Machine-learning estimates, not calculations

P6_3/mmc Pm(0001) covered by P3_112 V6C5(0001)
functional: ML-estimated r²SCAN+rVV10
work of separation: 3.95 J/m²

R-3c Ga2O3(01-12) covered by I4_1md TaAs(103)
functional: ML-estimated r²SCAN+rVV10
remark: this method failed a lab check: work of separation
work of separation: 1.02 J/m²

Al-terminated AlB2(0001) covered by Ta(110)
functional: ML-estimated r²SCAN+rVV10
remark: this method has passed no lab check, and failed one on pairs that react
work of separation: 4.55 J/m²

R-3m NaYS2(0001) covered by P-3m1 CaMg2Bi2(0001)
functional: ML-estimated r²SCAN+rVV10
work of separation: 0.58 J/m²

F-43m ZnSe(110) covered by Pm-3m YPt3(111)
functional: ML-estimated r²SCAN+rVV10
remark: this method failed a lab check: work of separation
work of separation: 1.38 J/m²

Pnma SrCaSi(100) covered by R-3m KNdTe2(10-14)
functional: ML-estimated r²SCAN+rVV10
work of separation: 0.74 J/m²

C2/c Y2SiO5(11-1) covered by Pbam Ru5Si3(100)
functional: ML-estimated r²SCAN+rVV10
remark: this method failed a lab check: work of separation
work of separation: 1.75 J/m²

I4/mmm TiGa3(001) covered by I4/mmm SrGa4(112)
functional: ML-estimated r²SCAN+rVV10
work of separation: 2.09 J/m²

Im-3m Nb(110) on P4/mmm FePt(100)
functional: ML-estimated r²SCAN+rVV10
work of separation: 5.25 J/m²

P4_2/mnm Bi2MgO6(100) covered by Cmmm Ta5B6(010)
functional: ML-estimated r²SCAN+rVV10
remark: this method failed a lab check: work of separation
work of separation: 4.48 J/m²

P63/mmc RhTe(10-10) on R-3m LiPb(10-11)
functional: ML-estimated r²SCAN+rVV10
work of separation: 1.21 J/m²

Fm-3m TiN(100) on Pn-3m Ag2O(100)
functional: ML-estimated r²SCAN+rVV10
remark: this method failed a lab check: work of separation
work of separation: 2.62 J/m²

P6/mmm TaB2(10-11) covered by Pm-3m SmRh(111)
functional: ML-estimated r²SCAN+rVV10
work of separation: 3.17 J/m²

P-4m2 AlGaAs2(100) [zincblende (110)] covered by P6/mmm BaAg5(0001)
functional: ML-estimated r²SCAN+rVV10
remark: this method failed a lab check: work of separation
work of separation: 1.2 J/m²

I4_1/a SrWO4(001) covered by P6_3/mmc La(0001)
functional: ML-estimated r²SCAN+rVV10
remark: this method failed a lab check: work of separation
work of separation: 1.19 J/m²

Ba(110) on Sr-ended SrSnO3(010) (orthorhombic perovskite structure)
functional: ML-estimated r²SCAN+rVV10
remark: this method failed a lab check: a work of adhesion's change between two substrates
work of separation: 1.07 J/m²